Property summary for CrAs2 (No. 58): ML-estimated thermal conductivity, 5.2 W/m·K.
Here, La0.04Sm2.96Ga5O12 has an ML-estimated thermal conductivity k of 4.37 W m⁻¹ K⁻¹.
In2Si9As14 datasheet
ML-estimated thermal conductivity (typ.): 4.60 W/(m K)
In Sc2Ge2O7 (No. 12), ML-estimated thermal conductivity κ is 10.1 W/(m K).
Furthermore, K3LaAs2S8 (C2/c) exhibits an ML-estimated room-temperature thermal conductivity of 2.0 W/(m K).
Hi all, just a reminder that the ML-estimated thermal conductivity k of Pd7Ni2Te2 is 8.5 W/mK.
Summary
TmPdAs
ML-estimated thermal conductivity: 2.5 W/(m K)
By comparison, the ML-estimated thermal conductivity of Mg0.06Hg0.94Te is 0.74 W/(m K).